triclinic VSc₂GdNaIO₉ [P1̄, No. 2] / ML-r2SCAN meta-GGA / shear wave velocity 3.2 km s⁻¹
monoclinic pentalithium gallate [P2₁/c, No. 14] / ML-r2SCAN meta-GGA / shear wave velocity 4.2 km s⁻¹